Machine-learning estimates for materials that may not exist (not simulated directly):

ML-r2SCAN on a learned potential's paths predicts that vacancy-mediated Lu self-diffusion in cubic Lu₂Hf₂Te₇ (space group Fd3̄m, no. 227) (ion charge: 3, path: the easiest) has a migration energy ΔEm of 1.48 eV.
ML-DFT-r2SCAN gives amorphous SiO2/HfO2 with an oxide layer of 50% Dy and 50% Yb (remark: a learned potential made the glass; this method failed a lab check; the HfO2 is largely crystalline) a threshold voltage shift of -0.339 V.
ML-DFT-r2SCAN gives NbB2 on β-Ga2O3(001) an energy per unit interface area of 1.58 J/m^2.
ML-DFT-r2SCAN gives triclinic CuHgW₂O₈ (space group P1, no. 1) a bulk modulus B of 89 GPa.
ML-DFT-r2SCAN predicts that hafnium dissolved at low concentration in bcc wolfram has a solution energy relative to the elemental solute of -0.17 eV.
ML-r2SCAN+rVV10 gives Nb₅Se₄(110) grown on WSi₂(101) (remark: this method failed a lab check) a work of separation (WoS) of 1.43 J/m^2.
ML-DFT-r2SCAN gives orthorhombic Zr₂Cr₄Ge₅ (space group Ibam, no. 72) an estimated bandgap energy of 0.00 eV.
ML-DFT-r2SCAN gives the neutral V_In defect in rhombohedral Hf₅In₂C₃ (space group R3̄m, no. 166) (In-rich) a formation enthalpy of 2.82 eV.
ML-r2SCAN and r2SCAN+rVV10 predicts that ZnAl4S7 (space group Pmn21) has a static k value of 6.9.
ML-DFT-r2SCAN predicts that orthorhombic IrAl₃ (space group Pnma, no. 62) has an αV/3 at 300 K of 9.0 10⁻⁶/K.
ML-HSE06 with spin–orbit coupling predicts that the Al₀.₆₂₅Ga₀.₃₇₅As₀.₇₅Sb₀.₂₅–Zn₀.₉₃₇₅Hg₀.₀₆₂₅Se heterointerface, strained to In₀.₂₅Al₀.₇₅As (001) (remark: this method failed a lab check) has an electron barrier from the first layer into the second layer of -0.54 eV.
ML-r2SCAN+rVV10 predicts that Y(0001) in contact with O-terminated PdCoO₂(0001) (remark: this method failed a lab check) has an interfacial cleavage energy of 5.50 J/m^2.
ML-r2SCAN+rVV10 predicts that amorphous Sn46Hf30Ga24 oxide (remark: a learned potential made the glass) has a formation energy E_f of -2.39 eV/atom.
ML-r2SCAN with HSE06 band edges predicts that YSe on N-terminated diamond(001) (remark: this method failed a lab check) has an Ec − EF at the interface of 3.58 eV.
ML-r2SCAN+rVV10 predicts that BiScTe2 (space group P1) (remark: without LO-TO splitting) has a highest optical phonon frequency at Γ of 225 cm-1.
ML-r2SCAN+rVV10 predicts that rhombohedral C₂H₅PPt (space group R3c, no. 161) has an effective mass (holes) of 1.49 m₀.
ML-r2SCAN+rVV10 gives orthorhombic CsCuNpSe₃ (space group Cmcm, no. 63) an estimated bandgap energy of 0.82 eV.
ML-DFT-r2SCAN gives CuSnFe2Cr8Se16 (space group R3m) a shear modulus of elasticity of 29.3 GPa.
ML-DFT-r2SCAN predicts that sulfur dissolved at low concentration in fcc copper has a solution energy relative to the elemental solute of 0.70 eV.
ML-r2SCAN+rVV10 gives InSnHfGaOx glass (In:Sn:Hf:Ga = 38:35:16:11) (remark: a learned potential made the glass) a tensile modulus of 122 GPa.
ML-DFT-r2SCAN gives triclinic Sr₆Al₄Ga₂Au(0 1 1) (space group P1̄, no. 2) a work function of 2.55 eV.
ML-r2SCAN+U+rVV10 predicts that rhombohedral Na₇GaCr₁₀O₂₀ (space group R3m, no. 160) has a shear modulus of elasticity of 74 GPa.
ML-r2SCAN+rVV10 gives tetragonal Pb₂Mg(OH)₄Cl₂ (space group P4mm, no. 99) an effective mass (holes) of 1.83 m₀.
ML-r2SCAN+rVV10 gives the (001) surface of Cu2HgSnTe2Se2 (space group Fmm2) a γ_surf of 0.39 J/m^2.
ML-DFT-r2SCAN predicts that hexagonal V₅MoP₆(202̄1) (space group P6̄2m, no. 189) has a γ_surf of 2.02 J/m^2.
ML-DFT-r2SCAN predicts that tetragonal Ca₄In₂C(3 1 0) (space group I4₁/amd, no. 141) has a γ_surf of 0.77 J/m^2.
ML-DFT-r2SCAN gives hexagonal MnRuSi (space group P6̄2m, no. 189) a formation enthalpy of -0.52 eV/atom.
ML-DFT-r2SCAN predicts that HfSiO₄ with a WTl metal gate (remark: a learned potential made the glass) has a work of separation with slabs frozen at the interface geometry of 0.30 J/m^2.
ML-r2SCAN+U predicts that rhombohedral Co₂PrSbO₆ (space group R3, no. 146) (at 300 K) has a kL (no isotope scattering) of 4.6 W/m-K.
ML-r2SCAN with HSE06 band edges gives the V_H defect in triclinic C₆H₈N₂O₂ (space group P1̄, no. 2) (in the growth that favours it most) (remark: further charges may be stable) a ΔHf (EF = E_VBM + Eg/2) of 1.76 eV.
ML-DFT-r2SCAN gives monoclinic Ra₂O(SeO₄) (space group C2/m, no. 12) a static k value of 10.2.
ML-r2SCAN+rVV10 predicts that orthorhombic Li₂AgI₃ (space group Cmc2₁, no. 36) has an electron effective mass m* of 0.35 m₀.